Estimates for ideal, clean interfaces

Fm-3m Ag(100) on Pnma Ni2Si(001); surrogate r²SCAN+rVV10; W_sep 2.38 J/m^2
tetragonal Nb₅Se₄(110)/monoclinic Nb₂Se₃(101̄) interface; surrogate r²SCAN+rVV10; W_sep 0.52 J/m^2
γ′-Cu₃Al(001)/trigonal CaZn₂P₂(101̄1) interface; surrogate r²SCAN+rVV10 (remark: this method failed a lab check: work of separation); W_sep 1.32 J/m^2
cubic ZrC(100)/orthorhombic Pd₇Se₄(110) interface; surrogate r²SCAN+rVV10; W_sep 2.02 J/m^2
MAX-phase V₂GaC(0001)/cubic InP(111)B interface; surrogate r²SCAN+rVV10 (remark: this method failed a lab check: work of separation); W_sep 3.82 J/m^2
tetragonal CrO₂(101)/rhombohedral Bi(0001) interface; surrogate r²SCAN+rVV10; W_sep 0.81 J/m^2
cubic CsCl(110)/orthorhombic BaPdS₂(110) interface; surrogate r²SCAN+rVV10; W_sep 0.42 J/m^2
Fm-3m PtIn2(110) on P-3m1 HfS2(0001); surrogate r²SCAN+rVV10 (remark: this method failed a lab check: work of separation); W_sep 0.53 J/m^2
B2 PrMg(100)/hexagonal ScB₂(112̄0) interface; surrogate r²SCAN+rVV10; W_sep 2.94 J/m^2
monoclinic MgV₂O₆(101̄)/hexagonal CaAgAs(101̄0) interface; surrogate r²SCAN+rVV10; W_sep 1.14 J/m^2
cubic Nb₃Pt(110)/orthorhombic TiSi(110) interface; surrogate r²SCAN+rVV10; W_sep 4.74 J/m^2
hexagonal MgB₂(0001)/hexagonal HfB₂(101̄1) interface; surrogate r²SCAN+rVV10; W_sep 4.54 J/m^2